Estimates, from a fitted model

# ML-estimated bulk modulus [GPa]; ML-estimated indentation hardness [HV]; ML-estimated Debye temperature [kelvin]
Ti5Nd5O17 = 180, 1100, 517
Gd5Si8C2N13 = 159, 1600, 585
CuRb2O2 = 36.1, 230, 217
AlCa5 = 24.3, 110, 267
Ta0.99P0.01N0.927 = 341, 3000, 491
HfCa3SrK3F15 = 49.4, 170, 341
ScYbO3 = 177, 1100, 496
Cl3Br (Cmc2_1, #36) = 7.0, 45, 139
Zr8Ge = 101, 539, 276
K5Cu2Sn4F17 = 30.8, 220, 250
SnSiO4 = 133, 1200, 571
ZnTe0.99Se0.01 (F-43m) = 50.1, 110, 225
EuGe2Rh2 = 91, 556, 253
Fe0.95Cr0.05F2 = 99, 300, 426
CuRbF3 (Pm-3m, #221) = 54, 250, 318
NiC2 = 224, 1900, 635
Ni1.1Fe1.9P (I-4, #82) = 178, 715, 420
Pd3LaSi = 113, 480, 242
Fe1.22Ti1.78O4 = 158, 800, 532
PbZr3 = 96, 380, 203
Zn2Ta9S6 = 146, 500, 284
Al6P = 81, 390, 465
PrHSeO5 = 73, 350, 353
CaClI = 16.5, 68, 167